At the ML-HSE06 + spin-orbit coupling level, ZnS0.125Te0.875/Zn0.1875Mg0.8125Se on GaSb(001) (remark: this method failed a lab check) shows a valence band offset of ZnS$_{0.125}$Te$_{0.875}$ with respect to Zn$_{0.1875}$Mg$_{0.8125}$Se of 1.39 eV.
At the ML-r²SCAN level, RaBiO$_2$Cl in Cmcm shows a ΔE$_f$ of -2.20 eV/atom.